Crystal, Symmetry, Functional, Shear modulus [GPa]
AgSc₃Ti₂, R3̄m, ML-r²SCAN+rVV10, 39.2
Al₉Cu₂Y₃, Immm, ML-r²SCAN, 63
Sr3CuRhS6, R-3c, ML-r²SCAN, 27.7
Ag₂RhS₄Si, I4̄2m, ML-r²SCAN, 18.7
Pt₄Rh₇Si, Immm, ML-r²SCAN, 105
AlGa₂Gd₄O₁₂Rh, C2/m, ML-GGA-PBEsol, 88
Ga₃Se₇W₂, P6̄, ML-r²SCAN, 19.1
LuAl3Ga4Fe2, Pnma, ML-r²SCAN, 65
MoMn3Ga2C2, P3m1, ML-GGA-PBEsol, 106
TlCrSe3, Cmc21, ML-r²SCAN+rVV10, 16.6
HfN₄Zn₄, Cmcm, ML-r²SCAN, 61
MgAl2H8, P4/mnc, ML-r²SCAN, 25.4